Surrogate-model predictions (not simulated directly).

Within ML-r2SCAN+rVV10, Co$_5$IrTe$_{12}$ (No. 12) is found to have a predicted band gap of 0.0 eV.